Machine-learning estimates, not calculations

{"formula": "wurtzite beryllium oxide", "case": "K–H complex (K_Be–Hᵢ)", "xc": "estimated HSE06", "remark": "shallow levels aren't counted", "(0/2-) thermodynamic transition level below the conduction band edge [eV]": 2.97}
{"formula": "cubic scandium oxide", "case": "Ga–Li complex (Ga_Sc–Li_Sc)", "xc": "ML-predicted HSE06", "remark": "shallow levels aren't counted", "(2-/4-) thermodynamic transition level below the conduction band edge [eV]": 0}
{"formula": "antiferrodistortive strontium titanate", "case": "Be–Re complex (Be_Ti–Re_Sr)", "xc": "surrogate HSE06", "remark": "shallow levels aren't counted", "(4+/2+) thermodynamic transition level below the conduction band edge [eV]": 2.73}
{"formula": "HZO (HfZrO₄)", "sg": "Pc", "case": "C–Cr complex (C_O–Crᵢ), an ordered alloy", "xc": "surrogate HSE06", "remark": "shallow levels aren't counted", "(6+/4+) thermodynamic transition level below the conduction band edge [eV]": 3.28}
{"formula": "cubic gallium phosphide", "case": "F–O complex (F_P–O_P)", "xc": "ML-HSE06", "remark": "shallow levels aren't counted", "(3+/2+) thermodynamic transition level below the conduction band edge [eV]": 1.77}
{"formula": "3C-silicon carbide", "case": "B–Ca complex (B_Si–Ca_C)", "xc": "ML-estimated HSE06", "remark": "shallow levels aren't counted", "(0/-) thermodynamic transition level below the conduction band edge [eV]": 0.65}
{"formula": "tungstenite (tungsten disulfide)", "sg": "P6₃/mmc", "case": "vacancy–Cl complex (V_S–Clᵢ)", "xc": "ML-predicted HSE06", "remark": "shallow levels aren't counted", "(0/-) thermodynamic transition level below the conduction band edge [eV]": 0.43}
{"formula": "zinc blende indium phosphide", "case": "Be–Ni complex (Beᵢ–Niᵢ)", "xc": "ML-predicted HSE06", "remark": "shallow levels aren't counted", "(2+/0) thermodynamic transition level below the conduction band edge [eV]": 0.11}
{"formula": "diamond cubic silicon", "sg": "Fd3̄m", "case": "P–Na complex (P_Si–Naᵢ)", "xc": "surrogate HSE06", "remark": "shallow levels aren't counted", "(2+/0) thermodynamic transition level below the conduction band edge [eV]": 0.3}
{"formula": "hexagonal La2O3", "sg": "P-3m1", "case": "Mo on La's site next to Si on La's site", "xc": "ML-estimated HSE06", "remark": "shallow levels aren't counted", "(2-/3-) thermodynamic transition level below the conduction band edge [eV]": 0.45}
{"formula": "beta-silicon nitride", "sg": "P6₃/m", "case": "vacancy–vacancy complex (V_N–V_Si)", "xc": "estimated HSE06", "remark": "shallow levels aren't counted", "(-/2-) thermodynamic transition level below the conduction band edge [eV]": 3.26}
{"formula": "Si2N2O", "sg": "Cmc21", "case": "Sc on Si's site next to Sc on Si's site", "xc": "estimated HSE06", "remark": "shallow levels aren't counted", "(0/-) thermodynamic transition level below the conduction band edge [eV]": 5.52}
{"formula": "IGZO (InGaZnO₄)", "sg": "P2/m", "case": "B–Sn complex (B_In–Sn_Zn), an ordered alloy", "xc": "surrogate HSE06", "remark": "shallow levels aren't counted", "(+/0) thermodynamic transition level below the conduction band edge [eV]": 0.06}
{"formula": "ZB gallium arsenide", "case": "F interstitial adjacent to the vanadium interstitial", "xc": "estimated HSE06", "remark": "shallow levels aren't counted", "(+/0) thermodynamic transition level below the conduction band edge [eV]": 0.65}
{"formula": "bixbyite indium oxide", "sg": "Ia3̄", "case": "Sc–Cr complex (Sc_In–Crᵢ)", "xc": "ML-estimated HSE06", "remark": "shallow levels aren't counted", "(2+/+) thermodynamic transition level below the conduction band edge [eV]": 0.43}
{"formula": "α-quartz silica", "sg": "P3₂21", "case": "Te–Zr complex (Te_O–Zr_Si)", "xc": "surrogate HSE06", "remark": "shallow levels aren't counted", "(+/0) thermodynamic transition level below the conduction band edge [eV]": 5.25}